The following values are all machine-learning estimates of the named functional's results, rather than calculations or measurements. Some random noise has been added.

The pair binding energy (positive = bound) for neutral pair from neutral constituents for the Al_i-C_Ge complex in diamond-cubic germanium, according to ML-estimated hybrid DFT (HSE06), is 1.3 eV.
Within the ML-estimated hybrid DFT (HSE06) approximation, the total binding energy (neutral cluster relative to all its separate neutral parts, positive if bound) for a vacant site bordered by two C and two Be in substitutional positions in diamond cubic Si (Fd-3m) takes the value 3.91 eV.
ML-estimated hybrid DFT (HSE06) predicts the pair binding energy (neutral pair from neutral constituents, positive = bound) for interstitial ruthenium neighboring a substitutional cadmium impurity at the silicon site in zinc-blende Si0.5Ge0.5 (ordered arrangement of the alloy atoms) to be 1.6 eV.
For the Cu interstitial bound to a vacancy decorated with four In on adjacent substitutional sites in germanium (Ge), the capture energy (drop in energy on adding one neutral interstitial to the neutral cluster) at the ML-estimated hybrid DFT (HSE06) level of theory is 1.71 eV.
